Crystal; Symmetry; Method; Shear modulus μ [GPa]
PdPtAs4; P2_1/c; ML-r²SCAN+rVV10; 85
Li5NiWC2N2; Fm-3m; ML-DFT-r2SCAN; 90
WGeIr2; Pmm2; ML-DFT-r2SCAN; 126
Sn3PtO4(OH)8; P-1; ML-r²SCAN+rVV10; 38.6
CuAlP2S6; P2_1/c; ML-r²SCAN+rVV10; 22.4
Zn3Rh14W7Au2O48; C2/c; ML-r²SCAN+rVV10; 68
MgSc3Ni6Se12; Fd-3m; ML-DFT-r2SCAN; 25.4
CaAl2SiS6; Cmce; ML-DFT-r2SCAN; 20.3